Predictions of a model fitted to DFT for real and hypothetical materials.

crystal	symmetry	functional	imaginary part of the dielectric constant at a wavelength of 633 nm
Sr6Nb2AgSn6Au3	P4/mmm	ML-r2SCAN+rVV10	17
GeSrRh3	P2_1/m, no. 11	ML-r2SCAN	21
In6Se5S	C2/m, no. 12	ML-r2SCAN	4
Zr4MgRhAg2	R-3m	ML-r2SCAN	19
Sr4Ca3Ru3N2	Cmmm	ML-r2SCAN	10
BaZnSiAl2	I4mm, no. 107	ML-r2SCAN	25
La2Rh4AgSn3	P-4m2, no. 115	ML-r2SCAN	18
Mn11Al2TlPd	P2/m	ML-r2SCAN	18
Y3CuAl3Pb2	P-62m, no. 189	ML-r2SCAN	24
CeInRh	Pnma	ML-r2SCAN	20
LiRh3Zn4	I4/mmm, no. 139	ML-r2SCAN	19
Tm4GaGeC2	P-6m2, no. 187	ML-r2SCAN	14